Estimated by a model fitted to DFT

With estimated r²SCAN+rVV10, we obtain for Y(0001) on top of ruthenium diboride-type RuB$_2$(110) (remark: this method has passed no lab check, and failed one on pairs that react) an ideal work of separation (W$_{sep}$) of 3.77 J m-2.
Calculations on Fm-3m Ir(100) on Fd-3m YRh2(110) with estimated r²SCAN+rVV10 yield a separation work of 4.49 J m-2.